# ML estimates

formula; space group; system; functional; remark; (+/0) defect level below the bottom of the conduction band [eV]
triclinic SrWON2; P1; H in an interstitial position; ML-HSE06; further charges may be stable; 0.00
orthorhombic MgGaON; Pca21; antisite O on the N sublattice; ML-HSE06; further charges may be stable; 0.05
triclinic silver dimolybdate; -; Ta substitutional on Mo; ML-HSE06; further charges may be stable; 2.78
NaPaSn3W6S21; P-6m2; S on Sn's site; ML-r2SCAN+rVV10 with HSE06 band edges; further charges may be stable; 1.16
monoclinic Ag2Ga2SeO3; C2; Ni substitutional on Ga; ML-HSE06; further charges may be stable; 1.39
BaSb2Cl12; P-1; As on Sb's site; ML-DD-RSH-CAM; further charges may be stable; 3.01
monoclinic ScAl7N8; Cm; N self-interstitial; ML-HSE06; further charges may be stable; 3.32
In27As26N; P1; interstitial N; ML-HSE06; further charges may be stable; 0.07
tetragonal CaSnAs2; I-42d; Ga substitutional on Sn; ML-r2SCAN+rVV10 with HSE06 band edges; further charges may be stable; 1.22
rhombohedral HgBaTeSe; R3m; La substitutional on Hg; ML-r2SCAN+rVV10 with HSE06 band edges; further charges may be stable; 0.02
orthorhombic LaMg2NbN4; Pmn21; Al substitutional on Mg; ML-DD-RSH-CAM; further charges may be stable; 0.37
orthorhombic Y3AlO6; Cmc21; Cl substitutional on O; ML-r2SCAN with HSE06 band edges; further charges may be stable; 0.86
monoclinic ruthenium tetraphosphide; P21/c; Si substitutional on P; ML-r2SCAN with HSE06 band edges; further charges may be stable; 1.38
tetragonal zinc diarsenide; P43212; S substitutional on As; ML-r2SCAN with HSE06 band edges; further charges may be stable; 0.54
LiTl3Se2; C2/m; Li on Se's site; ML-DD-RSH-CAM; further charges may be stable; 0.08
monoclinic H27PdC27N5Cl6O5; Pc; Mn substitutional on Pd; ML-r2SCAN with HSE06 band edges; further charges may be stable; 2.40